Estimated by a model fitted to DFT

surrogate r2SCAN+rVV10 run on film of Bi (0001) on Si-terminated RuSi (111) (remark: this method has passed no lab check, and failed one on pairs that react) finished: work of separation = 0.87 J m-2
surrogate r2SCAN+rVV10 run on film of Ca3SiO (100) on SiGe (110) finished: work of separation = 1.68 J m-2
surrogate r2SCAN+rVV10 run on R-3m SnSb2Te4(0001) on P63/mmc LaSeF(0001) finished: work of separation = 0.33 J m-2
surrogate r2SCAN+rVV10 run on film of NbIr3 (110) on CaZrO3 (010) (remark: this method failed a lab check: work of separation) finished: work of separation = 2.38 J m-2
surrogate r2SCAN+rVV10 run on film of Ir2Si (001) on MgMoN2 (0001) (remark: this method failed a lab check: work of separation) finished: work of separation = 2.48 J m-2
surrogate r2SCAN+rVV10 run on I4/mmm PbF4(001) on Pm-3m BaSnO3(100) finished: work of separation = 1.15 J m-2
surrogate r2SCAN+rVV10 run on P4/mcc NbTe4(111) on P-3m1 CaMg2Bi2(10-11) (remark: this method failed a lab check: work of separation) finished: work of separation = 0.47 J m-2
surrogate r2SCAN+rVV10 run on film of TiSb2 (101) on Pt (110) finished: work of separation = 3.74 J m-2